# Values estimated by a neural network for materials that may not exist

CdAlSbTe in R3m, Cr on Al's site by ML-HSE06 (remark: further charges may be stable) => E(0/-) - E_VBM 0.64 eV
magnesium zirconium cadmium selenide MgZrCdSe4 in No. 1, cadmium antisite on the selenium site (Cd_Se) by ML-HSE06 (remark: further charges may be stable) => E(0/-) - E_VBM 1.77 eV
copper indium aluminum selenide Cu3In2AlSe6 in No. 5, aluminum-site oxygen (O_Al) by ML-HSE06 (remark: further charges may be stable) => E(0/-) - E_VBM 0.52 eV
SbOF in Pnma, N on O's site by ML-HSE06 (remark: further charges may be stable) => E(0/-) - E_VBM 0.86 eV
Cd2Cr3IrS8 in R-3m, Cr on Cd's site by ML-r²SCAN with HSE06 band edges (remark: further charges may be stable) => E(0/-) - E_VBM 1.76 eV
fresnoite (Ba2TiSi2O8), barium-site rubidium (Rb_Ba) by ML-HSE06 (remark: further charges may be stable) => E(0/-) - E_VBM 0.81 eV
Ti3GeO8 in No. 21, titanium-site aluminum (Al_Ti) by ML-r²SCAN with HSE06 band edges (remark: further charges may be stable) => E(0/-) - E_VBM 0.91 eV
In2GeSe in No. 122, selenium antisite on the indium site (Se_In) by ML-r²SCAN+rVV10 with HSE06 band edges (remark: further charges may be stable) => E(0/-) - E_VBM 0.40 eV
SiTeSe in No. 142, missing selenium atom (V_Se) by ML-HSE06 (remark: further charges may be stable) => E(0/-) - E_VBM 2.02 eV
Mg2GeS4 in Pnma, Sn on Ge's site by ML-DD-RSH-CAM (remark: further charges may be stable) => E(0/-) - E_VBM 3.62 eV
bismuth aluminum oxide BiAl3O6 in No. 14, oxygen-site chlorine (Cl_O) by ML-HSE06 (remark: further charges may be stable) => E(0/-) - E_VBM 4.39 eV
baghdadite (Ca3ZrSi2O9), calcium-site lithium (Li_Ca) by ML-r²SCAN with HSE06 band edges (remark: further charges may be stable) => E(0/-) - E_VBM 1.46 eV
In4AlP5 in I-4, P vacancy by ML-HSE06 (remark: further charges may be stable) => E(0/-) - E_VBM 1.34 eV
Mg3B6C8 in P-4, B vacancy by ML-r²SCAN with HSE06 band edges (remark: further charges may be stable) => E(0/-) - E_VBM 0.84 eV
CaF2 in Fm-3m, Se on F's site by ML-PBE0 (remark: further charges may be stable) => E(0/-) - E_VBM 5.84 eV
ferroelectric orthorhombic hafnia, missing hafnium atom (V_Hf) by ML-HSE06 (remark: further charges may be stable) => E(0/-) - E_VBM 1.51 eV
Ba4Nb2TeO12 in No. 160, oxygen-site nitrogen (N_O) by ML-HSE06 (remark: further charges may be stable) => E(0/-) - E_VBM 1.58 eV
magnesium beryllium oxide MgBe2O3 in No. 9, beryllium-site lithium (Li_Be) by ML-r²SCAN with HSE06 band edges (remark: further charges may be stable) => E(0/-) - E_VBM 1.62 eV
double perovskite barium indium niobate, niobium-site tungsten (W_Nb) by ML-HSE06 (remark: further charges may be stable) => E(0/-) - E_VBM 4.43 eV
β-tin tetraborate, tin-site antimony (Sb_Sn) by ML-HSE06 (remark: further charges may be stable) => E(0/-) - E_VBM 4.03 eV
SrZnAsF in P4/nmm, Li on Zn's site by ML-r²SCAN with HSE06 band edges (remark: further charges may be stable) => E(0/-) - E_VBM 0.04 eV
Ag2MgSiSe3S in No. 8, sulfur-site nitrogen (N_S) by ML-HSE06 (remark: further charges may be stable) => E(0/-) - E_VBM 0.24 eV
aluminum tin oxide Al4SnO8 in No. 4, interstitial tin (Sn_i) by ML-r²SCAN with HSE06 band edges (remark: further charges may be stable) => E(0/-) - E_VBM 4.65 eV
Na2BiSbS4 in No. 14, sulfur antisite on the bismuth site (S_Bi) by ML-r²SCAN with HSE06 band edges (remark: further charges may be stable) => E(0/-) - E_VBM 0.69 eV
zinc pyrovanadate in No. 15, vanadium-site silicon (Si_V) by ML-r²SCAN with HSE06 band edges (remark: further charges may be stable) => E(0/-) - E_VBM 1.24 eV
beryllium silicate in No. 11, oxygen-site nitrogen (N_O) by ML-r²SCAN with HSE06 band edges (remark: further charges may be stable) => E(0/-) - E_VBM 3.29 eV
Pr2(HPO3)3·H2O in P21/c, Zr on Pr's site by ML-r²SCAN with HSE06 band edges (remark: further charges may be stable; 4f levels left out) => E(0/-) - E_VBM 6.60 eV
Sn2GeBi6Se12 in No. 12, selenium antisite on the germanium site (Se_Ge) by ML-HSE06 (remark: further charges may be stable) => E(0/-) - E_VBM 0.49 eV
cadmium silicon arsenide in No. 122, arsenic antisite on the silicon site (As_Si) by ML-r²SCAN with HSE06 band edges (remark: further charges may be stable) => E(0/-) - E_VBM 1.33 eV
DyPtSb in F-43m, Sn on Sb's site by ML-HSE06 (remark: further charges may be stable; 4f levels left out) => E(0/-) - E_VBM 0.01 eV
zirconium tin oxide ZrSn3O8 in No. 3, zirconium antisite on the tin site (Zr_Sn) by ML-HSE06 (remark: further charges may be stable) => E(0/-) - E_VBM 4.45 eV
MgNbO4·H2O in No. 2, niobium antisite on the magnesium site (Nb_Mg) by ML-HSE06 (remark: further charges may be stable) => E(0/-) - E_VBM 4.81 eV